# Learned estimates of DFT results for materials that may not exist

Rb2OsCl5F (I4mm); ML-r2SCAN+rVV10; estimated band gap 0.62 eV
β-Al1.25In0.25Ga0.5O3/β-InGaO3 heterostructure on β-Al1.25In0.25Ga0.5O3(001); an ML model of a dielectric-dependent hybrid+SOC (remark: this method failed a lab check); conduction-band edge of β-InGaO3 above that of β-Al1.25In0.25Ga0.5O3 -1.31 eV
AlBiSe3 (C2/m); ML-r2SCAN+rVV10 (remark: without LO-TO splitting); maximum zone-center phonon frequency (no LO-TO splitting) 410 1/cm
Ca2MgBi2 (Ibam), Va_Mg; ML-HSE06 (remark: further charges may be stable); (0/−) CTL above the VBM 0.00 eV
Hf3MnC4 (Pm-3m), (110) facet; ML-r²SCAN; E_vac − E_F 3.76 eV
CrAu7Bi (C2/m), (001) facet; ML-r²SCAN; specific surface energy 0.73 J/m²
Cr2Ge3Se2 (R-3m), neutral Va_Se, in the selenium-rich limit; ML-r2SCAN+rVV10; defect formation enthalpy ΔH_f 2.79 eV
amorphous In38Sn36Zr26 oxide; ML-r2SCAN+rVV10 (remark: a learned potential made the glass); energy of formation -2.28 eV/atom
rhombohedral LaCuO3(11-20)/loellingite FeAs2(010); ML-r2SCAN+rVV10 (remark: this method failed a lab check); work of separation W_sep 2.23 J/m²
Ca3(AsO4)2 (R-3m); ML-r²SCAN; ε_s 24.6
Ta7Cr3Pt21W (P4/mmm); ML-r²SCAN; ΔE_f -0.65 eV/atom
cubic V3Sb(100)/trigonal HfS2(0001); ML-r2SCAN+rVV10 (remark: this method failed a lab check); work of separation W_sep 1.59 J/m²
Rb6ZnS4 (P63mc); ML-r²SCAN; r2SCAN high-frequency relative permittivity 3.47
TaS2 on Si(001); ML-r2SCAN with HSE06 band edges (remark: this method failed a lab check); E_c − E_F at the interface 0.30 eV
AuCr/amorphous Al2O3; ML-r²SCAN (remark: a learned potential made the glass; this method failed a lab check); gate electrode EWF 4.53 eV
Rb2NaI3 (Immm); ML-HSE06; estimated band gap 4.69 eV
amorphous Si0.6Sc0.4O1.8 on a GaN substrate; ML-r2SCAN with hybrid band edges (remark: a learned potential made the glass; this method failed a lab check); ΔE_c (Si0.6Sc0.4O1.8 minus GaN) 3.26 eV
melt-quenched amorphous Ga0.6Si0.32Al0.08O1.66; ML-r2SCAN+rVV10 (remark: a learned potential made the glass); energy of formation -2.40 eV/atom
cubic RuAl(110) on an orthorhombic BaI2(100) substrate; ML-r2SCAN+rVV10 with HSE06 band edges (remark: this method failed a lab check); E_c − E_F at the interface 1.52 eV
Sr3TiO5 (I4/mcm); ML-r2SCAN+rVV10; estimated band gap 3.42 eV
PbTiO3/Na0.5K0.5SbO3 heterostructure on BaHf0.75Ti0.25O3(001); an ML model of a dielectric-dependent hybrid+SOC (remark: this method failed a lab check); valence-band edge of PbTiO3 above that of K0.5Na0.5SbO3 1.31 eV
melt-quenched amorphous SiTaYOxNy (Si:Ta:Y = 60:31:9, O:N = 61:39); ML-r²SCAN (remark: a learned potential made the glass); ΔE_f -2.17 eV/atom
InAsS3 (Cmc21), N_S, under the most favorable growth conditions for the defect; ML-r2SCAN with HSE06 band edges (remark: further charges may be stable); formation energy ΔE_f with the Fermi level at the center of the bandgap 2.38 eV
Sr3Al2Ge2 (Immm), (011) facet; ML-r²SCAN; E_vac − E_F 2.52 eV